# Estimates from a network trained on simulations (not calculations)

| Compound | Symmetry | Case | Functional | Remark | Transition level above valence band (+1/0) [eV] |
|---|---|---|---|---|---|
| SrS3 | P-421m | N on S's site | ML-r2SCAN with HSE06 band edges | further charges may be stable | 0.63 |